# Machine-learning estimates for possibly hypothetical materials (not simulated directly)

tetragonal Co2NbO4 (I41/amd, tetragonal); ML-r2SCAN+U; specific isochoric heat capacity c_v at T = 298 K 0.503 J g⁻¹ K⁻¹